rhombohedral Cu2MgSbO6 (#146); ML-r2SCAN+U; molecular-field ordering temperature: 120 K
tetragonal MgP2 (#96), O at the P position, under the most favorable growth conditions for the defect; ML-r2SCAN with HSE06 band edges (remark: further charges may be stable); ΔE_f(q = 0) with the Fermi energy at the VBM: 3.06 eV